A fitted model's guesses for materials that may not exist (not calculations):

In0.6875Ga0.3125As/AlAs0.5Sb0.5 on In0.5625Al0.4375As(001) by ML-HSE06 with spin–orbit coupling (remark: this method failed a lab check) -> VBM of the first layer relative to the second layer 0.08 eV
Si<sub>0.09375</sub>Ge<sub>0.90625</sub>/AlP heterojunction, strained to GaAs (001) by ML-HSE06 with spin–orbit coupling (remark: this method failed a lab check) -> VBM of the first layer relative to the second layer 1.49 eV
Al0.5625Ga0.4375N/Mg0.125Cd0.0625Zn0.8125O on GaN(10−10) by ML-HSE06 with spin–orbit coupling (remark: this method failed a lab check) -> VBM of the first layer relative to the second layer -0.31 eV
Al<sub>0.0625</sub>Ga<sub>0.9375</sub>As<sub>0.0625</sub>Sb<sub>0.9375</sub>/AlSb heterojunction, strained to In<sub>0.125</sub>Al<sub>0.875</sub>Sb (001) by ML-HSE06 with spin–orbit coupling (remark: this method failed a lab check) -> VBM of the first layer relative to the second layer 0.48 eV
In<sub>0.4375</sub>Ga<sub>0.5625</sub>As/In<sub>0.0625</sub>Al<sub>0.9375</sub>As<sub>0.5625</sub>Sb<sub>0.4375</sub> heterojunction, strained to InP (001) by ML-HSE06 with spin–orbit coupling (remark: this method failed a lab check) -> VBM of the first layer relative to the second layer 0.06 eV
In<sub>0.75</sub>Ga<sub>0.25</sub>As<sub>0.75</sub>Sb<sub>0.25</sub>/InP heterojunction, strained to GaSb (001) by ML-HSE06 with spin–orbit coupling (remark: this method failed a lab check) -> VBM of the first layer relative to the second layer 0.46 eV
In<sub>0.75</sub>Ga<sub>0.25</sub>As/Al<sub>0.125</sub>Ga<sub>0.875</sub>As<sub>0.1875</sub>Sb<sub>0.8125</sub> heterojunction, strained to GaSb (001) by ML-HSE06 with spin–orbit coupling (remark: this method failed a lab check) -> VBM of the first layer relative to the second layer -0.39 eV
GaAs<sub>0.5</sub>Sb<sub>0.5</sub>/Al<sub>0.75</sub>Ga<sub>0.25</sub>As heterojunction, strained to InAs (110) by ML-HSE06 with spin–orbit coupling (remark: this method failed a lab check) -> VBM of the first layer relative to the second layer 0.56 eV
Si<sub>0.0625</sub>Ge<sub>0.9375</sub>/Al<sub>0.375</sub>Ga<sub>0.625</sub>As<sub>0.75</sub>Sb<sub>0.25</sub> heterojunction, strained to Si<sub>0.75</sub>Ge<sub>0.25</sub> (001) by ML-HSE06 with spin–orbit coupling (remark: this method failed a lab check) -> VBM of the first layer relative to the second layer 0.34 eV
Zn0.4375Mg0.5625S0.5625Te0.4375/In0.4375Ga0.5625As on InP(001) by ML-HSE06 with spin–orbit coupling (remark: this method failed a lab check) -> VBM of the first layer relative to the second layer -0.77 eV
In<sub>0.4375</sub>Al<sub>0.5625</sub>As/In<sub>0.25</sub>Al<sub>0.75</sub>As heterojunction, strained to InP (001) by ML-HSE06 with spin–orbit coupling (remark: this method failed a lab check) -> VBM of the first layer relative to the second layer 0.02 eV
In<sub>0.5</sub>Al<sub>0.5</sub>As<sub>0.5625</sub>P<sub>0.4375</sub>/In<sub>0.5</sub>Al<sub>0.5</sub>As<sub>0.75</sub>P<sub>0.25</sub> heterojunction, strained to InP (001) by ML-HSE06 with spin–orbit coupling (remark: this method failed a lab check) -> VBM of the first layer relative to the second layer -0.05 eV
AlN/In0.3125Al0.6875N on Al0.54Ga0.46N(10−10) by ML-HSE06 with spin–orbit coupling (remark: this method failed a lab check) -> VBM of the first layer relative to the second layer -0.76 eV
Al<sub>0.9375</sub>Ga<sub>0.0625</sub>As/Zn<sub>0.0625</sub>Cd<sub>0.375</sub>Mg<sub>0.5625</sub>S heterojunction, strained to Si (001) by ML-HSE06 with spin–orbit coupling (remark: this method failed a lab check) -> VBM of the first layer relative to the second layer 1.69 eV
Al<sub>0.25</sub>Ga<sub>0.75</sub>As<sub>0.125</sub>N<sub>0.875</sub>/ZnTe heterojunction, strained to GaSb (001) by ML-HSE06 with spin–orbit coupling (remark: this method failed a lab check) -> VBM of the first layer relative to the second layer -0.41 eV
In<sub>0.5</sub>Ga<sub>0.5</sub>As/In<sub>0.75</sub>Al<sub>0.25</sub>P heterojunction, strained to InP (110) by ML-HSE06 with spin–orbit coupling (remark: this method failed a lab check) -> VBM of the first layer relative to the second layer 0.51 eV
Al0.9375Ga0.0625As0.4375Sb0.5625/InAs0.375P0.625 on In0.9375Al0.0625P(001) by ML-HSE06 with spin–orbit coupling (remark: this method failed a lab check) -> VBM of the first layer relative to the second layer 0.29 eV
AlP0.8125Sb0.1875/AlP on Ge(110) by ML-HSE06 with spin–orbit coupling (remark: this method failed a lab check) -> VBM of the first layer relative to the second layer 0.49 eV
In<sub>0.6875</sub>Ga<sub>0.3125</sub>As/In<sub>0.5</sub>Al<sub>0.5</sub>As<sub>0.9375</sub>Sb<sub>0.0625</sub> heterojunction, strained to InAs (110) by ML-HSE06 with spin–orbit coupling (remark: this method failed a lab check) -> VBM of the first layer relative to the second layer 0.13 eV
InP/In<sub>0.625</sub>Ga<sub>0.375</sub>As heterojunction, strained to In<sub>0.375</sub>Al<sub>0.625</sub>As (001) by ML-HSE06 with spin–orbit coupling (remark: this method failed a lab check) -> VBM of the first layer relative to the second layer -0.49 eV
GaP<sub>0.5</sub>Sb<sub>0.5</sub>/Zn<sub>0.125</sub>Mg<sub>0.875</sub>S heterojunction, strained to GaAs (001) by ML-HSE06 with spin–orbit coupling (remark: this method failed a lab check) -> VBM of the first layer relative to the second layer 2.54 eV
Si<sub>0.625</sub>Ge<sub>0.375</sub>/In<sub>0.125</sub>Al<sub>0.875</sub>P heterojunction, strained to Si<sub>0.25</sub>Ge<sub>0.75</sub> (001) by ML-HSE06 with spin–orbit coupling (remark: this method failed a lab check) -> VBM of the first layer relative to the second layer 0.94 eV
MgS/In<sub>0.1875</sub>Ga<sub>0.8125</sub>As heterojunction, strained to Al<sub>0.75</sub>Ga<sub>0.25</sub>P (001) by ML-HSE06 with spin–orbit coupling (remark: this method failed a lab check) -> VBM of the first layer relative to the second layer -2.49 eV
In0.0625Al0.6875Ga0.25N/Al0.375Ga0.625N on AlN(0001) by ML-HSE06 with spin–orbit coupling (remark: this method failed a lab check) -> VBM of the first layer relative to the second layer -0.14 eV
In<sub>0.5</sub>Al<sub>0.1875</sub>Ga<sub>0.3125</sub>As/AlAs<sub>0.875</sub>P<sub>0.125</sub> heterojunction, strained to InP (001) by ML-HSE06 with spin–orbit coupling (remark: this method failed a lab check) -> VBM of the first layer relative to the second layer 0.31 eV
Si<sub>0.25</sub>Ge<sub>0.75</sub>/Si<sub>0.9375</sub>Ge<sub>0.0625</sub> heterojunction, strained to GaAs (001) by ML-HSE06 with spin–orbit coupling (remark: this method failed a lab check) -> VBM of the first layer relative to the second layer 0.37 eV
Al<sub>0.0625</sub>Ga<sub>0.9375</sub>As<sub>0.5625</sub>Sb<sub>0.4375</sub>/In<sub>0.1875</sub>Al<sub>0.625</sub>Ga<sub>0.1875</sub>As<sub>0.375</sub>Sb<sub>0.625</sub> heterojunction, strained to InP (001) by ML-HSE06 with spin–orbit coupling (remark: this method failed a lab check) -> VBM of the first layer relative to the second layer 0.02 eV
In0.25Ga0.75As0.625P0.375/Al0.3125Ga0.6875As on GaAs(110) by ML-HSE06 with spin–orbit coupling (remark: this method failed a lab check) -> VBM of the first layer relative to the second layer 0.07 eV
In<sub>0.8125</sub>Al<sub>0.1875</sub>As<sub>0.625</sub>P<sub>0.375</sub>/In<sub>0.25</sub>Al<sub>0.625</sub>Ga<sub>0.125</sub>As<sub>0.375</sub>Sb<sub>0.625</sub> heterojunction, strained to In<sub>0.25</sub>Al<sub>0.75</sub>As (001) by ML-HSE06 with spin–orbit coupling (remark: this method failed a lab check) -> VBM of the first layer relative to the second layer -0.64 eV
In<sub>0.4375</sub>Ga<sub>0.5625</sub>As<sub>0.375</sub>Sb<sub>0.625</sub>/In<sub>0.125</sub>Al<sub>0.875</sub>P<sub>0.625</sub>Sb<sub>0.375</sub> heterojunction, strained to Ge (001) by ML-HSE06 with spin–orbit coupling (remark: this method failed a lab check) -> VBM of the first layer relative to the second layer 0.93 eV
Zn<sub>0.75</sub>Mg<sub>0.25</sub>Se/AlP<sub>0.8125</sub>Sb<sub>0.1875</sub> heterojunction, strained to Si (001) by ML-HSE06 with spin–orbit coupling (remark: this method failed a lab check) -> VBM of the first layer relative to the second layer -0.75 eV
ZnTe/MgS on InP(001) by ML-HSE06 with spin–orbit coupling (remark: this method failed a lab check) -> VBM of the first layer relative to the second layer 2.40 eV